{"formula": "Tl3Cu3V2S8", "sg": "C2", "case": "(100) surface plane", "xc": "an ML model of the study of adsorption in HSE06+D4 (starting from r2SCAN+rVV10's structures)", "adsorption energy of CO by HSE06+D4 [eV]": -0.48}
{"formula": "GaN/In0.0625Ga0.9375N interface, coherently strained to (0001)-oriented AlN", "xc": "ML-HSE06+SOC", "remark": "this method failed a lab check", "hole barrier from the first layer into the second [eV]": -0.13}
{"formula": "Pd11Au2Ga2InSb2", "sg": "Cmmm", "xc": "ML-r2SCAN", "shear modulus [GPa]": 38.4}
{"formula": "Na2HfTeO6", "sg": "Pnn2", "xc": "ML-HSE06", "static permittivity": 14.8}
{"formula": "In0.1875Ga0.8125P/In0.875Ga0.125P on InP(001)", "xc": "ML-HSE06+SOC", "remark": "this method failed a lab check", "electron barrier from the first layer into the second [eV]": -0.15}
{"formula": "Ba2AcUO6", "sg": "P21/c", "xc": "ML-r2SCAN+U and HSE06", "static permittivity": 22.4}
{"formula": "KRb3Na4In3RhF20", "sg": "P-1", "case": "(001) surface, from the bulk band edges", "xc": "ML-r2SCAN", "ionization energy [eV]": 4.94}
{"formula": "ZrRh4Zn2Ge", "sg": "P4/mmm", "case": "(100) surface plane", "xc": "ML-r2SCAN", "work function [eV]": 4.51}